A fitted model's guesses for known or invented materials (not calculations).

film of Y3Al on a-HfO2, interfacial oxygen 4.5 nm⁻² by ML-r2SCAN (remark: a learned potential made the glass) => unrelaxed work of separation 3.80 J/m²
Mo3Nb on amorphous Al2O3 by ML-r2SCAN (remark: a learned potential made the glass) => unrelaxed work of separation 2.42 J/m²
film of Pd3Ni on a-ZrO2, interfacial oxygen 7 nm⁻² by ML-r2SCAN (remark: a learned potential made the glass) => unrelaxed work of separation 2.27 J/m²
film of largely disordered HfPt on a-Al2O3 by ML-r2SCAN (remark: a learned potential made the glass) => unrelaxed work of separation 3.83 J/m²
crystalline WN on amorphous ZrO2 with 4.5 O/nm² between them by ML-r2SCAN (remark: a learned potential made the glass) => unrelaxed work of separation 4.22 J/m²
film of Zn3Mo on a-Al2O3, interfacial oxygen 4.5 nm⁻² by ML-r2SCAN (remark: a learned potential made the glass) => unrelaxed work of separation 2.22 J/m²
film of Ni3Sb on a-Al2O3 by ML-r2SCAN (remark: a learned potential made the glass) => unrelaxed work of separation 0.39 J/m²
crystalline V3CdN4 on amorphous Al2O3 with 4.5 O/nm² between them by ML-r2SCAN (remark: a learned potential made the glass) => unrelaxed work of separation 2.97 J/m²
film of Pt3Ca on a-Al2O3 by ML-r2SCAN (remark: a learned potential made the glass) => unrelaxed work of separation 1.74 J/m²
crystalline Zr3HfN4 on amorphous HfSiO4 with 4.5 O/nm² between them by ML-r2SCAN (remark: a learned potential made the glass) => unrelaxed work of separation 3.34 J/m²
film of Ta3Be on a-Al2O3 by ML-r2SCAN (remark: a learned potential made the glass) => unrelaxed work of separation 2.98 J/m²
film of crystalline LuTa on a-Al2O3 by ML-r2SCAN (remark: a learned potential made the glass) => unrelaxed work of separation 4.16 J/m²
Sr3Cd on amorphous SiO2 by ML-r2SCAN (remark: a learned potential made the glass) => unrelaxed work of separation 2.84 J/m²
film of Bi3Ti on a-Al2O3, interfacial oxygen 7 nm⁻² by ML-r2SCAN (remark: a learned potential made the glass) => unrelaxed work of separation 2.36 J/m²
film of crystalline HfMoC2 on a-HfO2 by ML-r2SCAN (remark: a learned potential made the glass) => unrelaxed work of separation 1.99 J/m²
film of Ni3Co on a-SiO2 by ML-r2SCAN (remark: a learned potential made the glass) => unrelaxed work of separation 0.87 J/m²
film of CoNb3 on a-HfO2 by ML-r2SCAN (remark: a learned potential made the glass) => unrelaxed work of separation 3.01 J/m²
film of crystalline Nb3TaN4 on a-HfO2 by ML-r2SCAN (remark: a learned potential made the glass) => unrelaxed work of separation 1.89 J/m²
film of PdW on a-HfO2 by ML-r2SCAN (remark: a learned potential made the glass) => unrelaxed work of separation 1.56 J/m²
film of crystalline V3ScC4 on a-ZrO2 by ML-r2SCAN (remark: a learned potential made the glass) => unrelaxed work of separation 2.09 J/m²
film of Cu3In on a-SiO2 by ML-r2SCAN (remark: a learned potential made the glass) => unrelaxed work of separation 0.10 J/m²
crystalline TiVC2 on amorphous ZrO2 by ML-r2SCAN (remark: a learned potential made the glass) => unrelaxed work of separation 1.50 J/m²
Ti3Pd on amorphous HfSiO4 by ML-r2SCAN (remark: a learned potential made the glass) => unrelaxed work of separation 2.65 J/m²
film of V3Zr on a-SiO2 by ML-r2SCAN (remark: a learned potential made the glass) => unrelaxed work of separation 2.73 J/m²
film of crystalline W3ZrC4 on a-ZrO2, interfacial oxygen 7 nm⁻² by ML-r2SCAN (remark: a learned potential made the glass) => unrelaxed work of separation 2.83 J/m²
film of crystalline Nb3ZrTi4 on a-ZrO2, interfacial oxygen 2 nm⁻² by ML-r2SCAN (remark: a learned potential made the glass) => unrelaxed work of separation 4.11 J/m²
film of W3Ta on a-SiO2 by ML-r2SCAN (remark: a learned potential made the glass) => unrelaxed work of separation 2.15 J/m²
Ta3La on amorphous Al2O3 by ML-r2SCAN (remark: a learned potential made the glass) => unrelaxed work of separation 2.34 J/m²
film of largely disordered MoAl on a-HfO2 by ML-r2SCAN (remark: a learned potential made the glass) => unrelaxed work of separation 2.49 J/m²
Zr3Ru on amorphous Al2O3 by ML-r2SCAN (remark: a learned potential made the glass) => unrelaxed work of separation 3.35 J/m²
film of crystalline ZrAlN2 on a-HfO2 by ML-r2SCAN (remark: a learned potential made the glass) => unrelaxed work of separation 2.99 J/m²
film of crystalline Ag3Ni on a-SiO2 by ML-r2SCAN (remark: a learned potential made the glass) => unrelaxed work of separation 0.28 J/m²